Output of a DFT surrogate for known or invented materials.

[ML-r2SCAN+rVV10] amorphous Ge43In5Se52 (remark: a learned potential made the glass): ΔEf = -0.2 eV per atom
[ML-r2SCAN+rVV10] amorphous Mg82Hf10Si5As3 oxide (remark: a learned potential made the glass): ΔEf = -3.0 eV per atom
[ML-r2SCAN+rVV10] amorphous Sb59S33Zr8 (remark: a learned potential made the glass): ΔEf = -0.2 eV per atom
[ML-r2SCAN+rVV10] amorphous Zr92Hf8 oxynitride with 15% N (remark: a learned potential made the glass): ΔEf = -3.3 eV per atom
[ML-r2SCAN] amorphous Mo0.66Hf0.27Si0.07 alloy (remark: a learned potential made the glass): ΔEf = 0.1 eV per atom
[ML-r2SCAN+rVV10] a-As0.24Te0.17Se0.59 (remark: a learned potential made the glass): ΔEf = 0.0 eV per atom
[ML-r2SCAN+rVV10] amorphous Zn72In15Ca13 oxide (remark: a learned potential made the glass): ΔEf = -1.8 eV per atom
[ML-r2SCAN+rVV10] amorphous Nb42Ti30Ta28 oxide (remark: a learned potential made the glass): ΔEf = -3.0 eV per atom
[ML-r2SCAN+rVV10] a-Hf0.61Ga0.28H0.11 (density 2.637 g/cm³) (remark: a learned potential made the glass): ΔEf = -0.2 eV per atom
[ML-r2SCAN+rVV10] a-HfLaZrOxNy (Hf:La:Zr = 41:35:24, O:N = 50:50) (remark: a learned potential made the glass): ΔEf = -2.7 eV per atom
[ML-r2SCAN+rVV10] a-AlOxNy (O:N = 26:74) (remark: a learned potential made the glass): ΔEf = -1.8 eV per atom
[ML-r2SCAN+rVV10] a-Sb0.16Te0.54Se0.3 (remark: a learned potential made the glass): ΔEf = 0.0 eV per atom
[ML-r2SCAN+rVV10] a-Si0.58Ti0.21B0.21O1.895 (remark: a learned potential made the glass): ΔEf = -2.9 eV per atom
[ML-r2SCAN+rVV10] a-Sn0.17Ge0.19Se0.64 (remark: a learned potential made the glass): ΔEf = -0.2 eV per atom
[ML-r2SCAN] amorphous Cu0.62Zr0.38 alloy (remark: a learned potential made the glass): ΔEf = -0.1 eV per atom
[ML-r2SCAN+rVV10] a-Ga0.45As0.2Se0.35 (remark: a learned potential made the glass): ΔEf = -0.4 eV per atom
[ML-r2SCAN+rVV10] a-Al0.53Ta0.37Ti0.1O1.92 (remark: a learned potential made the glass): ΔEf = -3.1 eV per atom
[ML-r2SCAN+rVV10] amorphous 35.6La2O3-33.9Ta2O5-30.5TiO2 (mol%) (remark: a learned potential made the glass): ΔEf = -3.4 eV per atom
[ML-r2SCAN] amorphous Co75Ta18Fe7 (remark: a learned potential made the glass): ΔEf = 0.1 eV per atom
[ML-r2SCAN+rVV10] amorphous Se52Al44Bi4 oxide (remark: a learned potential made the glass): ΔEf = -1.9 eV per atom
[ML-r2SCAN+rVV10] amorphous Sc54Ag30Zn9Al7 oxide (remark: a learned potential made the glass): ΔEf = -2.8 eV per atom
[ML-r2SCAN+rVV10] a-Al0.53Hf0.32Si0.15O1.735 (remark: a learned potential made the glass): ΔEf = -3.3 eV per atom
[ML-r2SCAN+rVV10] amorphous Ge15Sb16S50Se19 (remark: a learned potential made the glass): ΔEf = -0.2 eV per atom
[ML-r2SCAN+rVV10] a-BMgOxNy (B:Mg = 85:15, O:N = 87:13) (remark: a learned potential made the glass): ΔEf = -2.4 eV per atom
[ML-r2SCAN+rVV10] a-Al0.43Y0.38La0.12Sc0.07O1.5 (remark: a learned potential made the glass): ΔEf = -3.6 eV per atom
[ML-r2SCAN+rVV10] a-TiOxNy (O:N = 79:21) (remark: a learned potential made the glass): ΔEf = -2.9 eV per atom
[ML-r2SCAN+rVV10] a-Al0.47Hf0.36Zr0.17O1.765 (remark: a learned potential made the glass): ΔEf = -3.5 eV per atom
[ML-r2SCAN+rVV10] a-Sb0.19Te0.35S0.46 (remark: a learned potential made the glass): ΔEf = 0.0 eV per atom
[ML-r2SCAN+rVV10] a-Sn0.04Ge0.3Te0.66 (remark: a learned potential made the glass): ΔEf = 0.1 eV per atom
[ML-r2SCAN+rVV10] amorphous Sb38Ge9Se38Te15 (remark: a learned potential made the glass): ΔEf = -0.1 eV per atom
[ML-r2SCAN+rVV10] a-Ta0.53Bi0.34Ga0.13O2.03 (remark: a learned potential made the glass): ΔEf = -2.5 eV per atom
[ML-r2SCAN+rVV10] amorphous K71Ti20Hf5B4 oxide (remark: a learned potential made the glass): ΔEf = -2.5 eV per atom